Task: estimate the ML-r²SCAN+rVV10 result for rhombohedral RbReCl6 (R-3).
Answer: predicted E_g 0.00 eV

Task: estimate the ML-r2SCAN meta-GGA result for tetragonal WPd4Ni4 (I4/mmm).
Answer: predicted E_g 0.00 eV

Q: What does ML-r²SCAN+rVV10 give for Nb4Pt7Pa (P-3m1)?
A: The predicted E_g is 0.00 eV.

Q: What does ML-r2SCAN meta-GGA give for monoclinic Ba3Au3O (C2/m)?
A: The predicted E_g is 0.00 eV.

Q: What does ML-r²SCAN+rVV10 give for Hg4PoTe3 (P-43m)?
A: The predicted E_g is 0.00 eV.

Task: estimate the ML-r²SCAN+U result for K2Na14LuV7O24 (P-62c).
Answer: predicted E_g 0.90 eV

Task: estimate the ML-r2SCAN meta-GGA result for rhombohedral NaTa4Sn2As8 (R-3m).
Answer: predicted E_g 0.00 eV

Task: estimate the ML-r2SCAN meta-GGA result for orthorhombic Ba6Si6W7Au3 (Cmcm).
Answer: predicted E_g 0.00 eV

Task: estimate the ML-r2SCAN meta-GGA result for rhombohedral Rb4TlY3O8 (R-3m).
Answer: predicted E_g 2.06 eV

Task: estimate the ML-r2SCAN meta-GGA result for orthorhombic Ca6Ag2Hg (Immm).
Answer: predicted E_g 0.00 eV

Task: estimate the ML-r2SCAN meta-GGA result for orthorhombic CeNi5Si3 (Cmcm).
Answer: predicted E_g 0.00 eV

Q: What does ML-r²SCAN+rVV10 give for triclinic Sn11H24N2O4 (P1)?
A: The predicted E_g is 2.18 eV.

Task: estimate the ML-r2SCAN meta-GGA result for La6Ag4Te3S9 (C2/m).
Answer: predicted E_g 1.26 eV

Q: What does ML-r2SCAN meta-GGA give for monoclinic LaPdAl (P21/c)?
A: The predicted E_g is 0.00 eV.

Task: estimate the ML-r²SCAN+rVV10 result for Ba2Cu2HfS5 (C2/m).
Answer: predicted E_g 0.34 eV

Q: What does ML-r²SCANh give for trigonal CaSiMoO7 (P31m)?
A: The predicted E_g is 3.74 eV.

Q: What does ML-B3LYP give for tetragonal zinc cyanamide (I-4m2)?
A: The predicted E_g is 4.55 eV.

Task: estimate the ML-r²SCAN+rVV10 result for triclinic C12H22O4 (P-1).
Answer: predicted E_g 5.49 eV

Task: estimate the ML-r2SCAN meta-GGA result for Rh5B2 (C2/c).
Answer: predicted E_g 0.00 eV

Task: estimate the ML-r2SCAN meta-GGA result for monoclinic K6Ba3La3Fe2As8 (C2/c).
Answer: predicted E_g 0.08 eV

Q: What does ML-r2SCAN meta-GGA give for hexagonal Os5Ir2B7 (P-6m2)?
A: The predicted E_g is 0.00 eV.

Q: What does ML-r2SCAN meta-GGA give for BaZn2CuNiSn6 (P3m1)?
A: The predicted E_g is 0.00 eV.

Task: estimate the ML-r2SCAN meta-GGA result for tetragonal Li2MgSc3Ge4 (I4/mmm).
Answer: predicted E_g 0.00 eV

Task: estimate the ML-r2SCAN meta-GGA result for CsBi(CO3)2 (C2/c).
Answer: predicted E_g 4.60 eV

Q: What does ML-r²SCAN+rVV10 give for Cs18InCu2S12 (I-4m2)?
A: The predicted E_g is 0.00 eV.

Q: What does ML-r2SCAN meta-GGA give for Sr2BNa2F (Pnma)?
A: The predicted E_g is 0.00 eV.

Task: estimate the ML-r²SCAN+U result for monoclinic Cs2RbPuMnF9 (C2/m).
Answer: predicted E_g 1.33 eV

Q: What does ML-r²SCAN+rVV10 give for monoclinic Ca4Mg2Si3Te6Se6 (C2)?
A: The predicted E_g is 2.02 eV.

Task: estimate the ML-r2SCAN meta-GGA result for monoclinic Mo2Rh3Fe3 (Pm).
Answer: predicted E_g 0.00 eV

Q: What does ML-r²SCAN+rVV10 give for Rb3HClBr (P21/m)?
A: The predicted E_g is 3.65 eV.

Q: What does ML-r²SCAN+U+rVV10 give for monoclinic Nb3OF11 (Pc)?
A: The predicted E_g is 0.88 eV.

Q: What does ML-r²SCAN+rVV10 give for Ba3SnO5 (I4/mcm)?
A: The predicted E_g is 2.39 eV.